* amorphous 63.9TeO₂–21.1Ga₂O₃–15Ta₂O₅ (mol%): ML-r2SCAN with HSE06's shift (remark: a learned potential made the glass; this method failed a lab check) predicted E_Tauc 3.99 eV
* amorphous Sb32P15S45In8: ML-r2SCAN with HSE06's shift (remark: a learned potential made the glass; this method failed a lab check) predicted E_Tauc 1.03 eV
* amorphous 71.8SiO₂–19.9B₂O₃–8.3La₂O₃ (mol%): ML-r2SCAN with HSE06's shift (remark: a learned potential made the glass; this method failed a lab check) predicted E_Tauc 6.70 eV
* amorphous Zr₀.₆Hf₀.₂₂Si₀.₁₈O₁.₀₄₂N₀.₆₃₉: ML-r2SCAN with HSE06's shift (remark: a learned potential made the glass; this method failed a lab check) predicted E_Tauc 3.45 eV
* amorphous Ge₂₉As₃₃Se₃₈: ML-r2SCAN with HSE06's shift (remark: a learned potential made the glass; this method failed a lab check) predicted E_Tauc 1.04 eV
* amorphous Ta₀.₇₃Si₀.₂₂Al₀.₀₅O₁.₀₉₈N₀.₈₂₈: ML-r2SCAN with HSE06's shift (remark: a learned potential made the glass; this method failed a lab check) predicted E_Tauc 3.39 eV
* amorphous 76.8TiO₂–17.9HfO₂–5.3Y₂O₃ (mol%): ML-r2SCAN with HSE06's shift (remark: a learned potential made the glass; this method failed a lab check) predicted E_Tauc 4.12 eV
* amorphous Pb44La30Nb26 oxide: ML-r2SCAN with HSE06's shift (remark: a learned potential made the glass; this method failed a lab check) predicted E_Tauc 3.28 eV
* amorphous 73HfO₂–27BaO (mol%): ML-r2SCAN with HSE06's shift (remark: a learned potential made the glass; this method failed a lab check) predicted E_Tauc 5.47 eV
* amorphous Sb₅₁Ge₄Te₄₅: ML-r2SCAN with HSE06's shift (remark: a learned potential made the glass; this method failed a lab check) predicted E_Tauc 0.44 eV
* amorphous 57.9Al₂O₃–29Sc₂O₃–13.1SiO₂ (mol%): ML-r2SCAN with HSE06's shift (remark: a learned potential made the glass; this method failed a lab check) predicted E_Tauc 5.90 eV
* amorphous 80.6WO₃–17.3HfO₂–2Y₂O₃ (mol%): ML-r2SCAN with HSE06's shift (remark: a learned potential made the glass; this method failed a lab check) predicted E_Tauc 4.11 eV
* amorphous Ge₅S₆₃Te₃₂: ML-r2SCAN with HSE06's shift (remark: a learned potential made the glass; this method failed a lab check) predicted E_Tauc 1.04 eV
* amorphous As₆Al₆In₁₀Te₇₈: ML-r2SCAN with HSE06's shift (remark: a learned potential made the glass; this method failed a lab check) predicted E_Tauc 0.70 eV
* amorphous 71.7HfO₂–19.6SiO₂–8.7Al₂O₃ (mol%): ML-r2SCAN with HSE06's shift (remark: a learned potential made the glass; this method failed a lab check) predicted E_Tauc 5.71 eV
* amorphous 84SnO₂–12MgO–4HfO₂ (mol%): ML-r2SCAN with HSE06's shift (remark: a learned potential made the glass; this method failed a lab check) predicted E_Tauc 2.46 eV
* amorphous As₂₀Si₁₄Sb₁₄Se₅₂: ML-r2SCAN with HSE06's shift (remark: a learned potential made the glass; this method failed a lab check) predicted E_Tauc 1.55 eV
* amorphous 41SiO₂–36ZrO₂–23HfO₂ (mol%): ML-r2SCAN with HSE06's shift (remark: a learned potential made the glass; this method failed a lab check) predicted E_Tauc 5.56 eV
* amorphous In₄₃Ge₅Te₅₂: ML-r2SCAN with HSE06's shift (remark: a learned potential made the glass; this method failed a lab check) predicted E_Tauc 0.67 eV
* amorphous Sb23Ge20Se54Sn3: ML-r2SCAN with HSE06's shift (remark: a learned potential made the glass; this method failed a lab check) predicted E_Tauc 1.14 eV
* amorphous B₀.₄₅Si₀.₃Al₀.₂₅O₀.₇₀₈N₀.₆₂₈: ML-r2SCAN with HSE06's shift (remark: a learned potential made the glass; this method failed a lab check) predicted E_Tauc 5.05 eV
* amorphous Lu₀.₅₂Al₀.₄₈O₁.₁₁N₀.₂₆: ML-r2SCAN with HSE06's shift (remark: a learned potential made the glass; this method failed a lab check) predicted E_Tauc 4.28 eV
* amorphous Si₀.₃₇Ca₀.₃₃Ba₀.₃O₀.₈₈₁N₀.₃₂₆: ML-r2SCAN with HSE06's shift (remark: a learned potential made the glass; this method failed a lab check) predicted E_Tauc 3.77 eV
* amorphous 68.1Al₂O₃–31.9ZrO₂ (mol%): ML-r2SCAN with HSE06's shift (remark: a learned potential made the glass; this method failed a lab check) predicted E_Tauc 5.59 eV